Estimates, from a fitted model

For each compound: ML-estimated static dielectric constant; ML-estimated thermal conductivity λ [W/(m K)]; ML-estimated ΔH_f [eV per atom]; ML-estimated band gap [electron-volts]; ML-estimated bulk modulus [GPa]
Ni$_4$B$_6$O$_{13}$ is 6.6 11.5 -2.2 4.21 201
NiTeMoO$_6$ is 12.8 2.09 -1.5 2.98 66
NdBiSe$_2$O is 71 1.42 -1.7 0.73 64
Y$_2$Cu(TeS$_3$)$_4$ is 14.4 1.21 -0.63 1.48 31.0
PrGd$_4$HoMo$_4$O$_{17}$ is 20.1 2.58 -3.0 1.09 144
SrHf$_{0.21}$Ti$_{0.79}$O$_3$ is 198 4.77 -3.5 3.28 163
GeSi$_2$O$_6$ is 5.1 6.0 -2.8 7.21 42.9
YAl$_3$F$_{12}$ is 5.2 5.2 -4.0 11.46 88